Estimates for ideal, clean interfaces

Formula; Method; Remark; Interface separation energy [J m-2]
LuN(100) on a Mg2PN3(100) substrate; ML-estimated r²SCAN+rVV10; -; 0.87
hexagonal Co(10-10) on a VFeSb(110) substrate; ML-estimated r²SCAN+rVV10; this method failed a lab check: work of separation; 3.43
Th(111) on a ZrB2(10-11) substrate; ML-estimated r²SCAN+rVV10; -; 2.95
La2Hf2O7(110) on a GdGaO3(100) substrate; ML-estimated r²SCAN+rVV10; -; 1.33
Pd3B(001) on a Co2FeAl(110) substrate; ML-estimated r²SCAN+rVV10; -; 3.99
P4/mbm Ta3B2(110) on I41md TaP(001); ML-estimated r²SCAN+rVV10; -; 5.55
TiGe2(010) on a bcc W(110) substrate; ML-estimated r²SCAN+rVV10; -; 4.04
KAlF4(001) on a CdAs2O6(10-12) substrate; ML-estimated r²SCAN+rVV10; -; 0.36